Estimated by a model fitted to DFT

MgO (space group Fm-3m), Br on O's site next to Y on Mg's site by ML-HSE06 => complex binding energy (isolated defects minus complex) for (Br_O-Y_Mg)^{2+} formed from Br_O^{+} + Y_Mg^{+} -0.45 eV
zinc-blende ZnSe, complex of Zn-site K and H at an interstitial site by ML-predicted HSE06 => complex binding energy (isolated defects minus complex) for neutral pair from neutral constituents 3.08 eV